README: all listed values are machine-learned estimates of what the stated method would give and should not be cited as calculations or measurements. Some random noise has been added.

The segregation energy (best interface site versus semiconductor bulk, negative values favour pile-up) that surrogate DFT (r2SCAN) assigns to the Ga_Ge substitutional defect located at the Ge(001)/CoSi boundary (remark: an idealized interface) is -0.4 eV.
The surrogate DFT (r2SCAN) prediction for the minimum segregation energy (interface minus semiconductor interior, at the most favourable site) of the amorphous Ho0.7Si0.3O1.41N0.16/Ge(001) interface with the Cr interstitial (remark: an idealized interface; a learned potential made the glass) is -4.57 eV.
The surrogate DFT (r2SCAN) interfacial segregation energy (energy at the preferred interface site, taking the semiconductor interior as zero) for the Zn interstitial at the plane of contact between amorphous SiO2 and Si(001) (remark: an idealized interface; a learned potential made the glass) is -0.8 eV.
The surrogate DFT (r2SCAN) functional places the bulk-to-interface transfer energy (dopant energy at the best interface site minus that in the semiconductor) for Si on the Ge sublattice at the interface between GdSi and Ge(001) (remark: an idealized interface) at -0.2 eV.
Next is the Te-on-Ge substitution at the junction of BaSi and Ge(111) (remark: an idealized interface), where surrogate DFT (r2SCAN) puts the segregation energy (final minus initial energy as the dopant leaves the semiconductor interior for the best interface site) at -4.07 eV.
The interface segregation energy (referenced to the dopant inside the semiconductor, negative if the best interface site attracts it) for Te on the Si sublattice at the buried interface of Nb (bcc)-covered Si(001) (remark: an idealized interface), according to surrogate DFT (r2SCAN), is -2.2 eV.
Based on surrogate DFT (r2SCAN), the segregation energy (dopant energy at the best interface site minus that inside the semiconductor) for interstitial Mn at the junction of LaSn3 and Si(001) (remark: an idealized interface) is estimated at -1.19 eV.
Evaluating the dopant segregation energy (positive if the dopant prefers the semiconductor interior to every interface site) for N at a site normally held by Si at the interface of Sc3Si5 on Si(001) (remark: an idealized interface) with surrogate DFT (r2SCAN) gives about -3.1 eV.
For the Mn interstitial where Au (fcc) meets Ge(110) (remark: an idealized interface), surrogate DFT (r2SCAN) gives the interface segregation energy (lowest-energy interface site minus semiconductor bulk site) as -1.85 eV.
For Cr at an interstitial site at the interface of SiGe(110) with an overlayer of CuAl (remark: an idealized interface), we find the surrogate DFT (r2SCAN) dopant segregation energy (best interface site relative to the semiconductor interior, negative if the interface is preferred) to be -3.0 eV.
The segregation energy per atom (most stable interface position minus a position inside the semiconductor) obtained with surrogate DFT (r2SCAN) for one N atom in place of a host Ge atom at an interface site in the Ta5Si3 (relaxed from COD 1528331)/Ge(001) stack (remark: an idealized interface) is -3.2 eV.
For an interface between Ni and Si(001) containing a single Al atom replacing Si (remark: an idealized interface), the bulk-to-interface segregation energy expected from surrogate DFT (r2SCAN) is about -1.8 eV.
The surrogate DFT (r2SCAN) number for the energy of segregation (dopant at the optimal interface site minus dopant in the semiconductor) of Ti at an interstitial site at the interface of Si(110) with an overlayer of Ru (hcp) (remark: an idealized interface) is about -2.0 eV.
Checked the surrogate DFT (r2SCAN) dopant segregation energy (best interface site relative to the semiconductor interior, negative if the interface is preferred) for the Zn (hcp)/Si(110) heterointerface hosting an extra O atom between lattice sites (remark: an idealized interface) and got -0.5 eV.
Turning to an interstitial Ti atom at the junction of Ga and Si(110) (remark: an idealized interface), the surrogate DFT (r2SCAN) segregation energy (minimum dopant energy over interface sites minus its energy within the semiconductor) amounts to -2.27 eV.
What does surrogate DFT (r2SCAN) give for the interface segregation energy (referenced to the dopant inside the semiconductor, negative if the best interface site attracts it) of Sb occupying one Si site at the interface between ScRu and Si(001) (remark: an idealized interface)? -0.56 eV.
Going by surrogate DFT (r2SCAN), the segregation energy (best interface site versus semiconductor bulk, negative values favour pile-up) for substitutional As on the Si site at the interface between amorphous Ga0.9Al0.1O1.5 and Si(001) (remark: an idealized interface; a learned potential made the glass) should be -0.2 eV.
Note on one Sb atom in place of a host Si atom located at the Si(110)/Ag boundary (remark: an idealized interface): best-site segregation energy with surrogate DFT (r2SCAN) is -1.2 eV.
